Rough figures, taken from calculations and perturbed at random.

Applied to carbon substituted for arsenic at the interface of In0.5Al0.5As grown on In0.5Ga0.5As(001) (areal density 0.72 × 10¹⁴ cm⁻²), approximate DFT (r2SCAN) gives the bulk-to-interface segregation energy ΔE_seg (In0.5Ga0.5As bulk reference) as -0.31 eV.
Within approximate DFT (r2SCAN), the dopant segregation energy (interface minus Ge bulk) for As in place of Ge or Si at the interface of Ge on Si0.25Ge0.75(001) (0.79×10¹⁴ per cm²) (remark: the alloy is an ordered stand-in) comes to about 0.0 eV.
Within the approximate DFT (r2SCAN) approximation, the dopant segregation energy (interface minus Ge bulk) for Na (interstitial) at the boundary between the GaAs layer and the underlying Ge(001) (areal density 1.55 × 10¹⁴ cm⁻²) takes the value about -0.07 eV.
Approximate DFT (r2SCAN) puts the bulk-to-interface segregation energy ΔE_seg (In0.5Al0.5P bulk reference) for arsenic substituted for phosphorus at the interface of In0.5Al0.5P grown on In0.5Ga0.5P(001) (areal density 1.55 × 10¹⁴ cm⁻²) at -0.06 eV.
Our approximate hybrid DFT (HSE06) estimate of the bulk-to-interface segregation energy ΔE_seg (In0.5Al0.5As bulk reference) for Bi in place of As or P at the interface of In0.5Al0.5As on InP(001) (1.43×10¹⁴ per cm²) is about -0.1 eV.
For reference, the approximate hybrid DFT (HSE06) bulk-to-interface segregation energy ΔE_seg (AlN bulk reference) for sulfur substituted for nitrogen at the interface of AlN grown on GaN(0001) (areal density 2.85 × 10¹⁴ cm⁻²) is about -0.6 eV.
With exchange and correlation described by approximate DFT (r2SCAN), the dopant segregation energy (interface minus Ge bulk) for substitutional Mg on Ge or Si sites at the Ge/Si0.25Ge0.75(001) interface (areal density 0.79 × 10¹⁴ cm⁻²) (remark: the alloy is an ordered stand-in) is about 0.03 eV.
